GaCoDy3Se7 (P63, No. 173)
functional: ML-r²SCAN
high-frequency dielectric constant ε∞ (r2SCAN): 8.4

In4Na3K2I9 (I-42m, No. 121)
functional: ML-r²SCAN
high-frequency dielectric constant: 4.85

Fe8Mn5Ge3O24 (R-3m, No. 166)
functional: ML-r2SCAN+U and HSE06
high-frequency dielectric constant: 4.88

LiTm3SiS7 (P63, No. 173)
functional: ML-r²SCAN
high-frequency dielectric constant: 6.30

WRu2Ca7O14 (P-1, No. 2)
functional: ML-r2SCANh
high-frequency dielectric constant: 5.01

BaGe2Te3 (R-3c, No. 167)
functional: ML-r2SCAN and r2SCAN+rVV10
high-frequency dielectric constant: 14.1

Y11Dy5O24 (P1, No. 1)
functional: ML-HSE06
high-frequency dielectric constant: 3.55

Cd3TeS5 (P-62c)
functional: ML-r²SCAN
high-frequency dielectric constant ε∞ (r2SCAN): 8.3

C22H40N4 (P-1, No. 2)
functional: ML-r²SCAN
high-frequency dielectric constant: 2.55

Pb3Pt2Li3Cs7O13 (Cmcm, No. 63)
functional: ML-r²SCAN
high-frequency dielectric constant ε∞ (r2SCAN): 4.08

Zn8K4SiS2O8 (C222, No. 21)
functional: ML-r²SCAN
high-frequency dielectric constant ε∞ (r2SCAN): 4.07

Ag2Pt4Ti3Si2 (I-42m, No. 121)
functional: ML-r²SCAN
high-frequency dielectric constant: 20.4

Cu3Zn(OH)6Br2 (P1)
functional: ML-HSE06
high-frequency dielectric constant: 3.32

SrGeS2 (P4/mmm)
functional: ML-r²SCAN
high-frequency dielectric constant ε∞ (r2SCAN): 13.1

CaInF3 (Pm)
functional: ML-r2SCAN+U and HSE06
high-frequency dielectric constant: 3.24

CaSi2Pd4O9 (P4322, No. 95)
functional: ML-r2SCAN+U and HSE06
high-frequency dielectric constant: 4.65